Rough figures, taken from calculations and perturbed at random

A defect pair of a C-for-O substitution and a Ge-for-Ga substitution in beta-gallium(III) oxide in #12 was studied in approximate HSE06, where its E_bind (neutral pair from neutral constituents, > 0 is attractive) equals 1.9 eV.
A defect pair of a N-for-O substitution and a vacant Al site in rhombohedral perovskite LAO was studied in approximate HSE06, where its E_bind ((N_O–Va_Al)^{-3} from N_O^{0} + Va_Al^{-3}, > 0 is attractive) equals -0.02 eV.
Within approximate HSE06, a defect pair of a Si-for-As substitution and a Si-for-B substitution in cubic boron arsenide is found to have an E_bind (EF at the CBM, > 0 is attractive) of 0.49 eV.
S on C's site next to interstitial N in 4H-SiC in P63mc was studied in approximate HSE06 (remark: N_i can rearrange into a lower defect), where its E_bind (neutral pair from neutral constituents, > 0 is attractive) equals 1.58 eV.